These calculated values have been blurred a little, so none is exact

[approximate r²SCAN] rock-salt magnesium monoxide (Fm3̄m), Mg-vacancy-assisted migration of Mg-site In, singly negative: migration energy (Em) for three-dimensional transport = 2.16 eV
[approximate r²SCAN] rock-salt zirconium(III) nitride (Fm3̄m), N-vacancy-assisted migration of N-site S: migration energy (Em) for three-dimensional transport = 3.67 eV